Compound, Space group, Method, Intensity reflection coefficient at 650 nm [%]
Sr₂Bi₃, "Pnna, No. 52", ML-r2SCAN+rVV10, 49.9
CoAgAs₄, "P3̄m1, No. 164", ML-r²SCAN, 53.9
Ag₁₀Te₂Pd₅Pt₃, "R3m, No. 160", ML-r²SCAN, 59.1
BaSr₃La₃Mg₁₀Rh₂₄, "R3m, No. 160", ML-r²SCAN, 64.8
Pd2SrIn, Fm-3m, ML-r²SCAN, 66.4
HoPdSn, "P6̄2m, No. 189", ML-r²SCAN, 53.6
MgScTa₅Nb₄Ag₂, "Cm, No. 8", ML-r²SCAN, 62.2
Ho₂AuZn₇, "P4mm, No. 99", ML-r²SCAN, 72.7
Cu₆NbIr₅, "Immm, No. 71", ML-r²SCAN, 64.7
Zr₃Pd₄B₄, "Immm, No. 71", ML-r²SCAN, 53.8
YPd₃Pt₂, "P2₁/m, No. 11", ML-r²SCAN, 59.6
Ba₂La₂GeS₃, "C2/c, No. 15", ML-r2SCAN+rVV10, 25.4
Zr2AlGa2, C2/m, ML-r²SCAN, 50.6
YbCa₂, "I4/mmm, No. 139", ML-r²SCAN, 73.7
SrCu₃Bi₃Sb₂, "I4̄2m, No. 121", ML-r²SCAN, 61.7
Nb7CrIr10Pt2, P2/m, ML-r²SCAN, 59.2
SiMg14Ni, P-6m2, ML-r²SCAN, 82.1
Mg₂GaGeAs, "P2₁/m, No. 11", ML-r2SCAN+rVV10, 44.7
Y4Co5Ag6Pd5, Fmm2, ML-r²SCAN, 58.8
SrRhN, "P4₂/mmc, No. 131", ML-r²SCAN, 51.7
NbVNiPd₃, "Ima2, No. 46", ML-r²SCAN, 59.3
CaGa2Zn3, P6/mmm, ML-r²SCAN, 69.6
YMnZn2B, P4/mmm, ML-r²SCAN, 48.7
BaAu₉Sn₂, "R3̄m, No. 166", ML-r²SCAN, 62.2